Machine-learning estimates for known or invented materials (not first-principles results):

Pt8Mo6Cu2Nb3 in C2 was studied in ML-r²SCAN, where its formation enthalpy equals -0.40 eV/atom.
Within ML-r²SCAN, a dilute solid solution of aluminum in Rh is found to have a solution energy E_sol (elemental solute reference) of -2.01 eV.
a-Ge24As47Te29 (at.%) was studied in ML-r²SCAN (remark: a learned potential made the glass), where its εs equals 20.3.
Within ML-r²SCAN, Ni2Y8Se in C2/m is found to have a formation enthalpy of -0.43 eV/atom.
Within ML-r2SCAN+rVV10 with HSE06 band edges, an I41/amd Sn(100)/P-3m1 MgCl2(0001) Schottky contact (remark: this method failed a lab check) is found to have a Schottky barrier Φn of 2.04 eV.
1L-Bi2Te3 contacted by Pt(111) was studied in ML-r2SCAN+rVV10, where its unrelaxed W_sep equals 1.65 J m-2.
Within ML-r2SCAN+rVV10, In2ZnAs2Te in P3m1 is found to have an average electron effective mass of 0.053 m₀.
Within ML-r²SCAN, the (110) surface of LiAl2TaP4 in Pmn21 is found to have an ionization potential (IP) of 5.60 eV.
Within ML-r²SCAN, a (0 1 0)-oriented MnW2B4 surface in Immm is found to have a surface energy of 2.32 J m-2.
Within ML-r2SCAN+rVV10, PaBa2K3Se6 in C2/m is found to have a predicted electronic band gap of 2.01 eV.
Within ML-r²SCAN, CoSc on amorphous HfO2 (remark: a learned potential made the glass) is found to have a rigid work of separation of 3.63 J m-2.
amorphous Zr77B23 oxynitride with 51% N was studied in ML-r2SCAN with HSE06's shift (remark: a learned potential made the glass; this method failed a lab check), where its predicted Eg (Tauc) equals 3.14 eV.
Within ML-r²SCAN, SnY12Si4S28 in P1 is found to have an average electron effective mass of 2.50 m₀.
Within ML-HSE06 on a learned potential's paths, Be migration by the interstitial mechanism in BaBeCoS2Se in Cmcm (charge: 1, path: the easiest) is found to have an activation energy for migration of 0.68 eV.
Al0.5Ga0.5N/InN on GaN(0001) was studied in ML-HSE06 + spin-orbit coupling (remark: this method failed a lab check), where its valence-band edge of Al0.5Ga0.5N above that of InN equals -1.10 eV.
Within ML-r²SCAN, Li6AsS5I in Cc is found to have an average electron effective mass of 0.62 m₀.
Within ML-r²SCAN, V5Ti3Sr2Si10As10 in P1 is found to have a bulk modulus B of 104 GPa.
Within ML-r²SCAN, NbZrHf2N in P4/mmm is found to have a G-modulus of 93 GPa.
the ZnS1−xTex (x = 0.375)/Si0.78125Ge0.1875Sn0.03125 heterojunction, coherently strained to (001)-oriented Si0.59375Ge0.40625 was studied in ML-HSE06 + spin-orbit coupling (remark: this method failed a lab check), where its valence-band edge of ZnS0.625Te0.375 above that of Si0.78125Ge0.1875Sn0.03125 equals -0.34 eV.
CrNi7Y7LiF40 in P1 was studied in ML-r2SCAN+U, where its G-modulus equals 32.5 GPa.
amorphous Zr55Hf45 was studied in ML-r²SCAN (remark: a learned potential made the glass), where its density equals 9.75 g/cm³.
GaZnON in Pmn21 was studied in ML-r²SCAN, where its formation enthalpy equals -1.14 eV/atom.
a-(SiO2)0.571(Al2O3)0.229(Ta2O5)0.2 was studied in ML-r²SCAN (remark: a learned potential made the glass), where its formation energy per atom equals -2.97 eV/atom.
Zr3Hf5Er2N10 in R-3m was studied in ML-r2SCAN, quasi-harmonic to first order, where its r²SCAN orientation-averaged coefficient of linear thermal expansion at 300 K equals 6.8 ×10⁻⁶ K⁻¹.
amorphous Si92Ba8 oxide was studied in ML-r2SCAN with HSE06's shift (remark: a learned potential made the glass; this method failed a lab check), where its predicted Eg (Tauc) equals 6.92 eV.
a (1 1 0)-oriented V2Y2CaSi10 surface in P42/nmc was studied in ML-r²SCAN, where its adsorption energy of NH3 calculated with the r²SCAN functional equals -1.07 eV.
Within ML-r²SCAN, Ag2CaGeSe2S2 in C2 is found to have a static relative permittivity of 14.3.
Within ML-r2SCAN with HSE06 band edges, TiAl on 3C-SiC(001) (remark: this method failed a lab check) is found to have a Schottky barrier Φn of 0.26 eV.
Ir(111) deposited on NiSi2(111) was studied in ML-r2SCAN+rVV10 (remark: this method failed a lab check), where its ideal work of separation equals 3.98 J m-2.
Within ML-DD-RSH-CAM, a H-for-O substitution in walstromite (Ca2BaSi3O9) (remark: further charges may be stable) is found to have a (0/-1) thermodynamic transition level above the valence band edge of 6.53 eV.
Within ML-r²SCAN, Ga3AlTa6Np in Cmmm is found to have a bulk modulus B of 157 GPa.
Within ML-r²SCAN, AlBaSiH in P3m1 is found to have a bulk modulus B of 52 GPa.